We used a machine-learned model to estimate what the named method would give for every value below; these are not calculations or measurements. Some random noise has been added.

Estimated binding energy Eb for neutral defects (isolated defects minus complex) for the Se-Zn pair (Se(S)–Zn(i)) in 2H-molybdenum(IV) sulfide (No. 194) (ML-estimated HSE06 hybrid DFT): -0.16 eV.
For Pt (111) on Ga-terminated Ti2GaC (0001) (211 MAX type) with 1.4e15 phosphorus atoms per square centimetre between them (remark: not checked against measurements), ML-estimated r2SCAN meta-GGA gives the relaxed interfacial work of separation as about 0.7 J/m2.
The table lists the ML-estimated r²SCAN+rVV10 interfacial work of separation (both surfaces relaxed, impurity retained by the one that binds it more strongly) for Fe (110) deposited over a sheet density of 4.8e14 hydrogen atoms per cm² on Al-terminated LiAlO2 (101) (γ-LiAlO2 type) (remark: this method failed a lab check: a work of adhesion's change between two substrates) as 1.5 J/m2.
In this work, the work of separation for B2O3 (01-11) (trigonal boria type) coated with Cu (111), with 6.4 atoms/nm² of nitrogen at the boundary (remark: this method failed a lab check: a work of adhesion's change between two substrates) at the ML-estimated r²SCAN+rVV10 level is 0.5 J/m2.
For the relaxed work of separation (cost per unit area of detaching the film, with the impurity on the more favourable face) of an overlayer of TiAl (101) on Hf-terminated SrHfO3 (101) (orthorhombic perovskite type) with 9.8 chromium atoms per square nanometre at the buried interface (remark: this method failed a lab check: a work of adhesion's change between two substrates), ML-estimated r²SCAN+rVV10 yields about 1.95 J/m2.
In the case of the barium–zirconium complex (Ba_{Ge}–Zr_{Ge}) in α-Ge, the binding energy (positive if they attract) (between neutral defects) from ML-estimated HSE06 hybrid DFT is about 2.2 eV.
For a single vanadium interstitial at the interface of Si (001) with an overlayer of Co (remark: an idealized interface), the dopant segregation energy (positive if the dopant prefers the semiconductor interior to every interface site) at the ML-estimated r2SCAN meta-GGA level of theory is about -2.0 eV.
What does ML-estimated r²SCAN+rVV10 give for the relaxed separation work (lower of the values for leaving the impurity on the film or on the substrate) of the Ni (111)/LaOBr (001) (matlockite type) boundary decorated with carbon at 1/3 monolayer coverage (remark: this method failed a lab check: a work of adhesion's change between two substrates)? 0.5 J/m2.
ML-estimated HSE06 hybrid DFT binding energy of the complex (positive if bound) for neutral defects for a defect pair of the zirconium interstitial and the molybdenum interstitial in Si: about 1.0 eV.
According to ML-estimated HSE06 hybrid DFT, the binding energy (positive if they attract) (between neutral defects) for an iron interstitial adjacent to a substitutional vanadium impurity at the germanium site in zinc-blende Si0.5Ge0.5 (an ordered alloy) equals 1.8 eV.
If ML-estimated HSE06 hybrid DFT is used for an O–Cu defect pair (O$_\text{i}$–Cu$_\text{Si}$) in diamond cubic Si (Fd$\bar{3}$m), the resulting binding energy (positive if they attract) (between neutral defects) is 0.4 eV.
System: a vacancy decorated with three Sn and one In on adjacent substitutional sites in elemental silicon (remark: all defects neutral); functional: ML-estimated HSE06 hybrid DFT; total cluster binding energy: 3.6 eV.
Result for the zirconium interstitial at the interface of Hf5Si3 (Mn5Si3 type) on Si (111) (remark: an idealized interface), ML-estimated r2SCAN meta-GGA level, interfacial segregation energy (energy at the preferred interface site, taking the semiconductor interior as zero): -2.4 eV.
Within ML-estimated HSE06 hybrid DFT, the complex binding energy (neutral defects, > 0 is attractive) for a complex of Ge-site Ba and interstitial O (Ba_Ge–O_i) in zinc-blende SiGe (ordered arrangement of the alloy atoms) comes to 2.0 eV.
With ML-estimated HSE06 hybrid DFT, the complex binding energy (neutral defects, positive if bound) for a defect pair of a Cr interstitial defect and Se on a lattice site in diamond cubic Si is about 0.4 eV.
For Ag (111) on Ta-terminated TaN (0001) (tungsten carbide structure) with nitrogen at 11.5 atoms per nm² between them (remark: not checked against measurements), the work of separation (relaxed separated slabs minus the joined interface, per unit area, with the impurity on its preferred side) expected from ML-estimated r2SCAN meta-GGA is 0.58 J/m2.
